Estimated by a model fitted to DFT

According to estimated HSE06, interstitial As diffusion in monoclinic HfO2 in P2_1/c, #14 (q=+5) has a migration barrier of 2.97 eV.

At the estimated r2SCAN level, interstitial Sb diffusion in zinc-blende ZnTe in F-43m, #216 (q=+1) shows a migration barrier of 0.54 eV.